Estimated by a model fitted to DFT

| compound | space group | case | theory | result |
|---|---|---|---|---|
| wurtzite ZnO | P63mc | Mg on Zn's site next to interstitial Cl | ML-estimated DFT-HSE06 | E_bind for (Mg_{Zn}-Clᵢ) (q = +1) from Mg_{Zn} (q = 0) + Clᵢ (q = +1) (energy released on pairing) 0.13 eV |
| monoclinic HfO2 | P21/c | La on Hf's site next to interstitial Ni | surrogate DFT-HSE06 | E_bind for neutral pair from neutral constituents (energy released on pairing) 3.11 eV |
| 4H-SiC | P6₃mc, #186 | Ti replacing Si next to an interstitial Li atom | ML-predicted DFT-HSE06 | E_bind for (Ti_{Si}-Liᵢ) (q = +1) from Ti_{Si} (q = 0) + Liᵢ (q = +1) (energy released on pairing) 0.48 eV |
| 2H-WS₂ | P6₃/mmc, #194 | Ba replacing W next to F replacing S | surrogate DFT-HSE06 | E_bind for (Ba_{W}-F_{S}) (q = -2) from Ba_{W} (q = -2) + F_{S} (q = 0) (energy released on pairing) 1.68 eV |
| alpha-Al₂O₃ | - | Sc replacing Al next to Zn replacing Al | surrogate DFT-HSE06 | E_bind for (Sc_{Al}-Zn_{Al}) (q = +1) from Sc_{Al} (q = 0) + Zn_{Al} (q = +1) (energy released on pairing) 0.23 eV |
| ordered Hf₀.₅Zr₀.₅O₂ | Pc, #7 | Be replacing Zr next to Mg replacing Hf, ordered alloy structure | ML-DFT-HSE06 | E_bind for (Be_{Zr}-Mg_{Hf}) (q = -2) from Be_{Zr} (q = 0) + Mg_{Hf} (q = -2) (energy released on pairing) 0.93 eV |
| diamond (C) | - | Ag at a substitutional site next to a native C interstitial | surrogate DFT-HSE06 | E_bind for neutral pair from neutral constituents (energy released on pairing) 5.13 eV |
| wurtzite GaN | - | Ge replacing Ga next to an interstitial Li atom | ML-predicted DFT-HSE06 | E_bind for (Ge_{Ga}-Liᵢ) (q = +2) from Ge_{Ga} (q = +1) + Liᵢ (q = +1) (energy released on pairing) -0.48 eV |
| zinc-blende GaAs | F-43m | Cu on Ga's site next to Mn on Ga's site | ML-DFT-HSE06 | E_bind for (Cu_{Ga}-Mn_{Ga}) (q = -3) from Cu_{Ga} (q = -2) + Mn_{Ga} (q = -1) (energy released on pairing) -0.53 eV |
| Si-I | - | interstitial H atom next to an interstitial Ni atom | estimated DFT-HSE06 | E_bind for (Hᵢ-Niᵢ) (q = +1) from Hᵢ (q = +1) + Niᵢ (q = 0) (energy released on pairing) 0.26 eV |
| alpha-quartz SiO₂ | - | N replacing O next to a native O interstitial | surrogate DFT-HSE06 | E_bind for E_F = E_v + E_g/2 (energy released on pairing) 1.98 eV |
| monoclinic ZrO₂ | - | interstitial K atom next to an interstitial N atom | surrogate DFT-HSE06 | E_bind for (Kᵢ-Nᵢ) (q = +3) from Kᵢ (q = +1) + Nᵢ (q = +2) (energy released on pairing) -0.07 eV |
| β-Ga₂O₃ | C2/m, #12 | Ti replacing Ga next to Ti replacing Ga | estimated DFT-HSE06 | E_bind for (Ti_{Ga}-Ti_{Ga}) (q = 0) from Ti_{Ga} (q = 0) + Ti_{Ga} (q = 0) (energy released on pairing) 0 eV |
| zinc-blende GaSb | F4̄3m, #216 | F replacing Sb next to an interstitial Cu atom | ML-DFT-HSE06 | E_bind for E_F = E_v + E_g/2 (energy released on pairing) 0.57 eV |
| CuAu-I ordered In₀.₅Ga₀.₅As | P4̄m2, #115 | Na replacing In next to Y replacing Ga, ordered alloy structure | ML-predicted DFT-HSE06 | E_bind for neutral pair from neutral constituents (energy released on pairing) 0.18 eV |
| β-Si3N4 | P63/m | O on N's site next to interstitial Cr | surrogate DFT-HSE06 | E_bind for (O_{N}-Crᵢ) (q = -3) from O_{N} (q = -3) + Crᵢ (q = 0) (energy released on pairing) 1.93 eV |
| HfSiO4 | I41/amd | La on Hf's site next to S on O's site | ML-estimated DFT-HSE06 | E_bind for n-type limit, E_F = E_c (energy released on pairing) -0.29 eV |
| InGaZnO₄ | P2/m, #10 | Mg replacing In next to Sc replacing Zn, ordered alloy structure | estimated DFT-HSE06 | E_bind for (Mg_{In}-Sc_{Zn}) (q = +1) from Mg_{In} (q = 0) + Sc_{Zn} (q = +1) (energy released on pairing) 0.06 eV |
| 2H-MoS₂ | P6₃/mmc, #194 | Zn replacing Mo next to an interstitial Mn atom | ML-DFT-HSE06 | E_bind for p-type limit, E_F = E_v (energy released on pairing) 1.57 eV |